Surrogate-model predictions

estimated HSE06 gives a complex of Al replacing a Hf atom and a Ca_Hf substitution in polar orthorhombic HfO2 a complex binding energy with E_F at the conduction band's bottom of -0.06 eV. ML-predicted r2SCAN gives the 0 state of the interstitial Ge atom in LaAlO3 (R-3c) (rhombohedral) a migration enthalpy of 0.92 eV. ML-estimated HSE06 predicts that a vacancy on the Si site beside Re replacing a Si atom in α-quartz SiO2 (P3221) has a neutral-state association energy of 4.31 eV. surrogate r2SCAN predicts that Zr atom at an interstitial site in the +4 charge state in rhombohedral YOF has a migration enthalpy of 2.32 eV. ML-estimated r2SCAN predicts that Te migration by the vacancy mechanism in GeO2 (P42/mnm) (rutile, on O's site, paired with a vacancy of O, charge +2) has a migration energy of 3 eV. ML-predicted HSE06 predicts that the first-neighbour pair formed by Br substituting for N and Zr occupying one Si site in β-Si3N4 has a pair binding energy for a Fermi level at mid-gap of 0.5 eV. ML-predicted HSE06 predicts that the O_S-Na_i pair in bulk 2H-MoS2 has a pair binding energy at total charge +1 of 0.1 eV. estimated HSE06 gives diffusing Mg interstitials, q = 0 in Hf0.5Zr0.5O2 in hafnia's polar orthorhombic form, with Hf and Zr in alternate (001) planes a long-range migration barrier of 1.91 eV. surrogate r2SCAN gives Zn_Ti + V_Ti complex carrying total charge -6 in TiO2 (P42/mnm) (rutile) a migration barrier of 1.53 eV. surrogate HSE06 predicts that Li substituting for C paired with an extra, interstitial Co atom in 4H-SiC (P63mc) (remark: shallow levels aren't counted) has a ε(+1/0) − E_V of 0.98 eV. ML-estimated HSE06 gives the first-neighbour pair formed by Ge substituting for Ga and an interstitial Ga atom in β-Ga2O3 (C2/m) (remark: shallow levels aren't counted) a +2/0 charge-state transition energy above the VBM of 4 eV. ML-predicted HSE06 gives interstitial Cr next to interstitial Ni in silicon a binding energy with pair and constituents neutral of 0.3 eV. estimated HSE06 gives a Ga_In substitution next to substitutional Lu on the In sublattice in bixbyite In2O3 a binding energy with pair and constituents neutral of 0.02 eV. ML-predicted HSE06 gives Nb migration by the vacancy mechanism in BeO (P63mc) (wurtzite, on Be's site, paired with a vacancy of Be, charge -1) an activation energy for migration of 2.56 eV. ML-predicted HSE06 predicts that a complex of hafnium substituting for copper and a hydrogen interstitial in cuprite Cu2O has a reaction energy gain for Hf_Cu(+1) + H_i(-1) → Hf_Cu–H_i(0) of 1.17 eV. ML-predicted HSE06 predicts that the As-on-S substitution and Cl at a site normally held by S on neighbouring sites in bulk 2H-WS2 has an energy gain upon As_S(-1) + Cl_S(+1) → As_S–Cl_S(0) of 0.54 eV. surrogate HSE06 predicts that Hf at a site normally held by Al and Se on the O sublattice side by side in α-Al2O3 has a charge-conserving binding energy for Hf_Al(+1) + Se_O(+3) → Hf_Al–Se_O(+4) of -0.95 eV. ML-HSE06 predicts that the Te_As-As_i pair in zinc-blende GaAs (F-43m) (remark: shallow levels aren't counted) has a ε(+1/0) − E_V of 0.43 eV. ML-predicted HSE06 gives a nearest-neighbor pair of an iron atom at an interstitial site and sulfur replacing an oxygen atom in monoclinic ZrO2 (remark: shallow levels aren't counted) a transition level above valence band (+2/+1) of 2.51 eV. estimated HSE06 gives interstitial Na in the first coordination shell of the Ge vacancy in diamond-cubic Ge (Fd-3m) (remark: shallow levels aren't counted) a 0/-1 ionization level above the VBM of 0.08 eV. ML-estimated r2SCAN gives interstitially diffusing Ni, q = +2 in ZnSe (zinc-blende) a diffusion barrier of 0.73 eV. ML-HSE06 predicts that Sb migration by the interstitial mechanism in Sc2O3 (Ia-3) (bixbyite, charge +1) has a migration barrier of 1.32 eV. ML-HSE06 gives the 1NN complex of C at an interstitial site with the In_Mg substitutional defect in MgO (Fm-3m) a binding energy (positive if they attract) (In_Mg(+1) + C_i(-1) → In_Mg–C_i(0)) of 0.74 eV. estimated HSE06 predicts that interstitial Cr next to interstitial H in wurtzite AlN (remark: shallow levels aren't counted) has a thermodynamic charge transition level (+3/+2) from the valence band of 1.19 eV.